Machine-learning estimates, not calculations

Compound & Method & Remark & Ideal work of separation [J/m²] \\
\hline
Pnnm CuSe2(010) on Pna21 ZnSiN2(010) & estimated r²SCAN+rVV10 & this method failed a lab check: work of separation & 0.91 \\
cubic PdCu3(100) on a rosiaite-type PbSb2O6(10-12) substrate & estimated r²SCAN+rVV10 & this method failed a lab check: work of separation & 1.81 \\
orthorhombic Nb2B3(010) on a tetragonal PtS(110) substrate & estimated r²SCAN+rVV10 & this method failed a lab check: work of separation & 3.85 \\
P4/mmm PdHg(110) on R-3 ZnTiO3(0001) & estimated r²SCAN+rVV10 & this method failed a lab check: work of separation & 0.91 \\
NiSi2(111) covered by CoAl(110) & estimated r²SCAN+rVV10 & this method has passed no lab check, and failed one on pairs that react & 3.11 \\
P4/mmm MnPt(110) on Pnma PtSi(101) & estimated r²SCAN+rVV10 & - & 3.4 \\
cubic PtAl(110) on a cubic HfRu(110) substrate & estimated r²SCAN+rVV10 & - & 3.8 \\
antiperovskite Ti3InN(110) on a cubic GeTe(110) substrate & estimated r²SCAN+rVV10 & this method failed a lab check: work of separation & 3.17 \\
Fm-3m Al(110) on P63/mmc MoSe2(0001) & estimated r²SCAN+rVV10 & this method failed a lab check: work of separation & 0.53 \\
CsCl-type TbZn(110) on a cubic SnTe(110) substrate & estimated r²SCAN+rVV10 & this method failed a lab check: work of separation & 1.61 \\
monoclinic YTaO4(010) on a cubic SrO(100) substrate & estimated r²SCAN+rVV10 & - & 0.5 \\
α-Ga(001) on a tetragonal CuAu(001) substrate & estimated r²SCAN+rVV10 & - & 2.53 \\
L12 CuAu3(111) on a cubic Si(110) substrate & estimated r²SCAN+rVV10 & this method failed a lab check: work of separation & 2.38 \\
hexagonal C(0001) on a tetragonal Cu2ZnGeSe4(101) substrate & estimated r²SCAN+rVV10 & this method failed a lab check: work of separation & 0.23 \\
rhombohedral Bi(01-12) on a tetragonal MnF2(100) substrate & estimated r²SCAN+rVV10 & this method failed a lab check: work of separation & 0.33 \\
orthorhombic ScSi(001) on a cubic CeO2(111) substrate & estimated r²SCAN+rVV10 & this method failed a lab check: work of separation & 1.89 \\